Surrogate-model predictions

| compound | functional | remark | work of separation [J/m²] |
|---|---|---|---|
| trigonal MgI₂(0001) on cubic CdSe(110) | ML-estimated r2SCAN+rVV10 | - | 0.16 |
| Ce(111) on TiO2-ended SrTiO3(001) (cubic perovskite structure) | ML-estimated r2SCAN+rVV10 | this method failed a lab check: a work of adhesion's change between two substrates | 2.39 |
| monoclinic NiWO₄(120) on tetragonal Bi₂O₂Se(112) | ML-estimated r2SCAN+rVV10 | - | 0.79 |
| Fm-3m LaBi(100) on P63/mmc InGaO3(10-12) | ML-estimated r2SCAN+rVV10 | this method failed a lab check: work of separation | 1.32 |
| Re(0001) on Sc-ended ScB2(0001) (aluminium diboride structure) | ML-estimated r2SCAN+rVV10 | this method has passed no lab check, and failed one on pairs that react | 4.11 |
| C2/m Ni3Sn4(100) on Fm-3m VN(100) | ML-estimated r2SCAN+rVV10 | - | 1.95 |
| tetragonal Sn(100) on orthorhombic BaBr₂(001) | ML-estimated r2SCAN+rVV10 | this method failed a lab check: work of separation | 0.36 |
| monoclinic ZrSe₃(001) on tetragonal CaHCl(001) | ML-estimated r2SCAN+rVV10 | - | 0.24 |
| D03 Fe₃Si(110) on half-Heusler NdPdBi(110) | ML-estimated r2SCAN+rVV10 | this method failed a lab check: work of separation | 2.35 |
| V(110) on MgWO4(010) (wolframite structure) | ML-estimated r2SCAN+rVV10 | this method failed a lab check: a work of adhesion's change between two substrates | 2.44 |
| trigonal Ag₂F(101̄0) on hexagonal Hf₂S(0001) | ML-estimated r2SCAN+rVV10 | - | 4.16 |
| monoclinic MoO₂(010) on γ-Ni(100) | ML-estimated r2SCAN+rVV10 | - | 2.12 |
| P42/mnm MgH2(110) on Fm-3m K2PdCl6(100) | ML-estimated r2SCAN+rVV10 | - | 0.2 |
| tetragonal Ta₂Si(211) on hexagonal YCu₅(101̄0) | ML-estimated r2SCAN+rVV10 | - | 3.27 |
| YB₆(111) covered by Cr(110) | ML-estimated r2SCAN+rVV10 | this method has passed no lab check, and failed one on pairs that react | 3.44 |
| HfGeO₄(001) covered by Pb(111) | ML-estimated r2SCAN+rVV10 | this method failed a lab check: a work of adhesion's change between two substrates | 0.47 |
| P-3m1 Nd2O2Se(0001) on P63/mmc K3Sb(10-10) | ML-estimated r2SCAN+rVV10 | - | 0.35 |
| YSi(010) covered by Zn(0001) | ML-estimated r2SCAN+rVV10 | this method has passed no lab check, and failed one on pairs that react | 1.86 |
| α-Co₂Si(100) on D019 Ti₃Al(101̄0) | ML-estimated r2SCAN+rVV10 | - | 5.32 |
| face-centered cubic Au(111) on cubic BaMoO₃(111) | ML-estimated r2SCAN+rVV10 | - | 2.71 |
| full-Heusler Co₂FeGa(111) on trigonal Ta₂C(0001) | ML-estimated r2SCAN+rVV10 | - | 5.39 |
| cubic CoGa(110) on cubic LaSn₃(100) | ML-estimated r2SCAN+rVV10 | - | 2.05 |
| rhombohedral AgScO₂(0001) on cubic ZnS(110) | ML-estimated r2SCAN+rVV10 | - | 0.9 |
| BaSO₄(100) covered by Li(110) | ML-estimated r2SCAN+rVV10 | this method failed a lab check: a work of adhesion's change between two substrates | 0.96 |
| FeB-type TiB(001) on orthorhombic RuSb₂(010) | ML-estimated r2SCAN+rVV10 | this method failed a lab check: work of separation | 2.55 |
| C49 ZrSi₂(021) on hexagonal TiB₂(101̄2) | ML-estimated r2SCAN+rVV10 | - | 2.91 |
| P63/mmc Mg(10-11) on P21/c La2SiO5(10-1) | ML-estimated r2SCAN+rVV10 | this method failed a lab check: work of separation | 0.93 |
| zircon-type CaCrO₄(100) on zircon-type TbAsO₄(100) | ML-estimated r2SCAN+rVV10 | - | 1.39 |
| body-centered cubic K(111) on monoclinic LuNbO₄(221̄) | ML-estimated r2SCAN+rVV10 | this method failed a lab check: work of separation | 0.66 |
| CrB-type NiB(110) on rhombohedral CaGa₂As₂(112̄0) | ML-estimated r2SCAN+rVV10 | this method failed a lab check: work of separation | 2.02 |
| hexagonal PtSb(101̄0) on cubic NiMnSb(111) | ML-estimated r2SCAN+rVV10 | - | 2.3 |
| cubic CoSi(100) on face-centered cubic Rh(100) | ML-estimated r2SCAN+rVV10 | - | 4.5 |